# Predictions of a model fitted to DFT (not simulated directly)

Li(110) in contact with Ta3N5(110) / ML-r²SCAN+rVV10 (remark: this method failed a lab check) / interfacial cleavage energy 1.82 J/m²
Na(110) in contact with rutile-type TiO2(100) / ML-r²SCAN+rVV10 (remark: this method failed a lab check) / interfacial cleavage energy 1.05 J/m²
Al(111) on Ti-ended Ti5Si3(0001) (Mn5Si3 structure) / ML-r²SCAN+rVV10 (remark: this method failed a lab check) / interfacial cleavage energy 2.75 J/m²
Cr(110) in contact with BeO(10−10) / ML-r²SCAN+rVV10 (remark: this method failed a lab check) / interfacial cleavage energy 1.05 J/m²
Ag(111) on VSi-ended V3Si(001) (A15 structure) / ML-r²SCAN+rVV10 (remark: this method failed a lab check) / interfacial cleavage energy 2.59 J/m²
Os(0001) in contact with Sr-terminated SrHfO3(010) / ML-r²SCAN+rVV10 (remark: this method failed a lab check) / interfacial cleavage energy 0.96 J/m²
Pt(001) on GeO2(101) (rutile structure) / ML-r²SCAN+rVV10 (remark: this method failed a lab check) / interfacial cleavage energy 1.60 J/m²
Sn(100) in contact with VC(110) / ML-r²SCAN+rVV10 (remark: this method failed a lab check) / interfacial cleavage energy 2.41 J/m²
Nb(110) in contact with Mo2N(001) / ML-r²SCAN+rVV10 (remark: this method failed a lab check) / interfacial cleavage energy 4.25 J/m²
Mo(110) in contact with TaSi2(0001) / ML-r²SCAN+rVV10 (remark: this method failed a lab check) / interfacial cleavage energy 5.16 J/m²
Ga(010) on Si-ended La2SiO5(010) (X1 oxyorthosilicate structure) / ML-r²SCAN+rVV10 (remark: this method failed a lab check) / interfacial cleavage energy 0.80 J/m²
AgMg(110) on KTaO3(110) (cubic perovskite structure) / ML-r²SCAN+rVV10 (remark: this method failed a lab check) / interfacial cleavage energy 0.99 J/m²
Sb(0001) in contact with LiTaO3(10−10) / ML-r²SCAN+rVV10 (remark: this method failed a lab check) / interfacial cleavage energy 0.29 J/m²
In(101) in contact with NaTaO3(001) / ML-r²SCAN+rVV10 (remark: this method failed a lab check) / interfacial cleavage energy 0.51 J/m²
Rh(001) in contact with Sn-terminated Zr2SnC(0001) / ML-r²SCAN+rVV10 (remark: this method failed a lab check) / interfacial cleavage energy 4.35 J/m²
Ag(111) in contact with LiTaO3(10−10) / ML-r²SCAN+rVV10 (remark: this method failed a lab check) / interfacial cleavage energy 0.62 J/m²
Cd(0001) on YAlO3(001) (orthorhombic perovskite structure) / ML-r²SCAN+rVV10 (remark: this method failed a lab check) / interfacial cleavage energy 0.68 J/m²
Co(0001) in contact with WO3(010) / ML-r²SCAN+rVV10 (remark: this method failed a lab check) / interfacial cleavage energy 0.96 J/m²
Ru(0001) in contact with NbN(001) / ML-r²SCAN+rVV10 (remark: this method failed a lab check) / interfacial cleavage energy 3.43 J/m²
Au(001) in contact with Nb2C(01−12) / ML-r²SCAN+rVV10 (remark: this method failed a lab check) / interfacial cleavage energy 3.42 J/m²
Mg(0001) in contact with LaScO3(100) / ML-r²SCAN+rVV10 (remark: this method failed a lab check) / interfacial cleavage energy 1.00 J/m²
Ti(0001) in contact with V2C(111) / ML-r²SCAN+rVV10 (remark: this method failed a lab check) / interfacial cleavage energy 4.67 J/m²
Sb(0001) in contact with TeO2(101) / ML-r²SCAN+rVV10 (remark: this method failed a lab check) / interfacial cleavage energy 0.26 J/m²
Rh(001) in contact with tetragonal zirconia-type ZrO2(001) / ML-r²SCAN+rVV10 (remark: this method failed a lab check) / interfacial cleavage energy 1.77 J/m²